Approximate values from a learned model for known or invented materials (not first-principles results).

When crystalline Ti3ZrC4 on amorphous HfO2 is calculated with ML-DFT-r2SCAN (remark: a learned potential made the glass), the work of adhesion Wad for rigid separation is 1.83 J m⁻².
We ran ML-PBEsol with spin–orbit coupling on ordered YGa1.5Al1.5 (R-3m) and found that its bulk resistivity at room temperature is 20.7 micro-ohm cm.
We ran an ML model of a dielectric-dependent hybrid with spin–orbit coupling on the Ag0.5K0.5NbO3/NaTaO3 heterojunction on a (001) SrTiO3 substrate (remark: this method failed a lab check) and found that its Ec(NaTaO3) - Ec(K0.5Ag0.5NbO3) is 1.02 eV.
When Y5B (R-3m) is calculated with ML-DFT-r2SCAN, the bulk resistivity at room temperature is 123 micro-ohm cm.
We ran ML-DFT-r2SCAN on Ba3TiO5 (C2) and found that its K0 is 71 GPa.
When a vacant silver site in AgUS3 (R3c) (in the growth limit that most favours this defect) is calculated with ML-r2SCAN+rVV10 with HSE06 band edges (remark: further charges may be stable), the defect formation enthalpy with the Fermi energy at midgap is 0.29 eV.
We ran ML-DFT-PBEsol on Y2NiSi3 (Pmmn) and found that its K0 is 112 GPa.
We ran ML-r2SCAN+rVV10 on TlAuSe2 (C2/c) and found that its average electron effective mass is 0.35 m₀.